Crystal & Symmetry & System & Method & Remark & Acceptor ionization energy (0/−) [eV] \\
\hline
NaMgVO4 & Pnma & N on O's site & ML-r2SCAN with HSE06 band edges & further charges may be stable & 2.35 \\
Mg2GeO4 & Pnma & N on O's site & ML-HSE06 hybrid DFT & further charges may be stable & 2.65 \\
hafnium dioxide & P2₁/c & Al incorporated on the Hf sublattice & ML-HSE06 hybrid DFT & further charges may be stable & 0.87 \\
YZnPO & R-3m & Si on P's site & ML-r2SCAN with HSE06 band edges & further charges may be stable & 0.15 \\
strontium carbonate & C2/c & vacant Sr site & ML-HSE06 hybrid DFT & further charges may be stable & 0.91 \\
CaZn₃O₄ & Cm & Co incorporated on the Zn sublattice & ML-r2SCAN with HSE06 band edges & further charges may be stable & 3.49 \\
SrSi₇N₁₀ & Immm & vacant N site & ML-DD-RSH-CAM & further charges may be stable & 4.30 \\
SrGaSiH & P3m1 & vacant H site & ML-r2SCAN with HSE06 band edges & further charges may be stable & 0.77 \\
gallia & R3̄c & N incorporated on the O sublattice & ML-r2SCAN with HSE06 band edges & further charges may be stable & 2.31 \\
IrPTe & Pbca & vacant Ir site & ML-HSE06 hybrid DFT & further charges may be stable & 0.77 \\
CaTiSiO5 & C2/c & Fe on Ti's site & ML-r2SCAN with HSE06 band edges & further charges may be stable & 2.23 \\
Sr₉TlIn₃Ga₄O₂₀ & P2/m & vacant Sr site & ML-r2SCAN with HSE06 band edges & further charges may be stable & 0.56 \\
SrVO2(SeO3)F & Pbca & Si on V's site & ML-r2SCAN with HSE06 band edges & further charges may be stable & 2.21 \\
SiAsS & Pnna & vacant Si site & ML-r2SCAN+rVV10 with HSE06 band edges & further charges may be stable & 1.18 \\
MgBe₂Se₃ & Cc & vacant Se site & ML-DD-RSH-CAM & further charges may be stable & 3.67 \\
MgS & Fm-3m & Cu on Mg's site & ML-HSE06 hybrid DFT & further charges may be stable & 1.46 \\